Surrogate-model predictions

{"compound": "Pm-3n Mo3Ga(111) on P43212 ZnP2(001)", "method": "surrogate r2SCAN+rVV10", "remark": "this method failed a lab check: work of separation", "W_sep [J m-2]": 2.67}
{"compound": "Ag(110) [Fm-3m]/PdAs2(110) [Pa-3]", "method": "surrogate r2SCAN+rVV10", "W_sep [J m-2]": 1.84}